Estimates from a network trained on simulations:

- lanthanum (111) deposited on yttrium oxyfluoride (0001) (rhombohedral oxyfluoride structure): ML-r²SCAN+rVV10 (remark: this method failed a lab check) separation work 0.68 J m-2
- junction between Ga0.3125Al0.6875As and In0.5Al0.5As0.625P0.375, coherently strained to (001)-oriented InP: ML-HSE06 + SOC (remark: this method failed a lab check) conduction band step from Al0.6875Ga0.3125As to In0.5Al0.5As0.625P0.375 -0.04 eV
- orthorhombic V3Si8Ge4W6 (space group C222): ML-r2SCAN meta-GGA elastic shear modulus 157 GPa
- NaLiGe5Au5In20 (space group Cm): ML-r2SCAN meta-GGA estimated electronic band gap 0.00 eV
- zinc/aluminum nitride (0001): ML-r2SCAN meta-GGA interfacial energy per unit area (γ_int) 1.66 J m-2
- ZrPd3 (space group P63/mmc): ML-r2SCAN meta-GGA intrinsic resistivity at 300 K 15.4 micro-ohm cm
- hexagonal CeIrAlH2 (space group P6_3/mmc): ML-r2SCAN meta-GGA intrinsic resistivity at 300 K 40.3 micro-ohm cm
- a-Si-Ta-La-O-N (cation ratio Si:Ta:La = 56:23:21, N/(N+O) = 0.17): an ML model of a learned potential density (d) 4.69 g/cm3
- a-Si-Y-O-N (cation ratio Si:Y = 79:21, N/(N+O) = 0.63): ML-r²SCAN+rVV10 (remark: a learned potential made the glass) Young's modulus 161 GPa
- tetragonal AlGa2CuTe3Se (space group I-4m2): ML-r2SCAN meta-GGA r2SCAN high-frequency relative permittivity 9.5
- a-ZrO2 covered by Ta3Zr, interfacial oxygen 7 nm⁻²: ML-r2SCAN meta-GGA (remark: a learned potential made the glass) unrelaxed work of separation 3.02 J m-2
- a-Ta–Ge–As–Te (39 at.% Ta, 33 at.% Ge, 13 at.% As and 15 at.% Te): ML-r²SCAN+rVV10 (remark: a learned potential made the glass) Young's modulus 79 GPa
- a-Co–Ta–B (24 at.% Co, 10 at.% Ta and 66 at.% B): ML-r2SCAN meta-GGA (remark: a learned potential made the glass; the modulus is about 15% above a fully relaxed glass's) Young's modulus 254 GPa
- hexagonal Na2TaVSe4 (space group P-6m2), Va_V: ML-r²SCAN with HSE06 band edges (remark: further charges may be stable) E(0/-) - E_VBM 0.35 eV
- orthorhombic CaTi3MnTc3O14 (space group Pmmn): ML-r2SCAN meta-GGA estimated electronic band gap 0.46 eV
- a-Ge–As–Sb–S (6 at.% Ge, 21 at.% As, 18 at.% Sb and 55 at.% S): ML-r²SCAN+D3 (remark: a learned potential made the glass) estimated band gap excluding tail states 1.95 eV
- tetragonal Ta3V4Pd (space group P4/mmm): ML-r2SCAN meta-GGA formation energy from the elements -0.08 eV/atom
- tetragonal PdPt4Ag (space group P4/mmm): ML-r2SCAN meta-GGA intraband plasma frequency 6.26 eV
- Ti2Ga3/indium phosphide (110): ML-r²SCAN with HSE06 band edges (remark: this method failed a lab check) φ_Bn 0.25 eV
- ScY2AlO6 (space group Pna21): ML-PBE0 ε_∞ 3.68
- monolayer HfS2 on Ni(111): ML-r²SCAN+rVV10 unrelaxed work of separation W_sep 1.34 J m-2
- tetragonal Ti5TaIr2 (space group I4/mmm): ML-r2SCAN meta-GGA formation energy from the elements -0.53 eV/atom
- a-HfAlSrOx (Hf:Al:Sr = 69:16:15): ML-r²SCAN with HSE06's shift (remark: a learned potential made the glass; this method failed a lab check) estimated Tauc gap 5.60 eV
- Co in hcp Co at 600 K: ML-r2SCAN meta-GGA Gibbs free energy of grain boundary segregation -0.10 eV
- In0.9375Ga0.0625As/Al0.6875Ga0.3125As0.5Sb0.5 on InP(001): ML-HSE06 + SOC (remark: this method failed a lab check) conduction band step from In0.9375Ga0.0625As to Al0.6875Ga0.3125As0.5Sb0.5 1.19 eV
- orthorhombic Sc3RuSi3 (space group Pnma): ML-r2SCAN meta-GGA formation energy from the elements -0.92 eV/atom
- hexagonal ZnBe2S3(11-21) (space group P6_3mc): ML-r2SCAN meta-GGA specific surface energy 0.63 J m-2
- rhombohedral RbP (rubidium monophosphide) (space group R3): ML-r2SCAN meta-GGA electron effective mass 0.70 m₀
- monoclinic C13H14N3S2 (space group P2): ML-r²SCAN+rVV10 electron effective mass 6.2 m₀
- Sr3TiW2O9 (space group P-3m1): ML-r2SCAN meta-GGA elastic shear modulus 94 GPa
- trigonal HgSe (mercury(II) selenide) (space group P3_221), (10-10) slab, from the bulk band edges: ML-HSE06 hybrid DFT ionization potential 5.90 eV
- monoclinic Ba2Sb2O7 (space group C2/m): ML-HSE06 hybrid DFT ε_∞ 2.92